All results below come from a machine-learned surrogate that estimates what the named method would give; none is a calculation or measurement. Some random noise has been added.

With estimated HSE06 hybrid DFT, the E_bind for neutral defects (positive = bound) for a Cl substitutional complexed with H at an interstitial site in Si is 2.11 eV.
Our estimated HSE06 hybrid DFT estimate of the binding energy of the complex (neutral pair from neutral constituents, > 0 is attractive) for Mo on Ge's site next to interstitial Au in diamond-cubic Ge (Fd-3m) is 1.1 eV.
The estimated HSE06 hybrid DFT result for the trapping energy (energy released when the neutral cluster binds one more neutral interstitial) of the hafnium interstitial trapped by a complex of one vacancy and four Zn on adjoining lattice sites in Ge (germanium) is 2.3 eV.
At the estimated HSE06 hybrid DFT level, the binding energy (positive if they attract) (between neutral defects) for a Hf<sub>Ge</sub>-Nb<sub>Si</sub> pair in zinc-blende Si<sub>0.5</sub>Ge<sub>0.5</sub> (ordered arrangement of the alloy atoms) is about 2.1 eV.
The table lists the estimated HSE06 hybrid DFT interstitial binding energy (relative to the existing neutral cluster and a distant neutral interstitial, positive if bound) for zinc at an interstitial site trapped by the vacancy-centred Be4V cluster in diamond-cubic Ge (Fd-3m) as 2.66 eV.
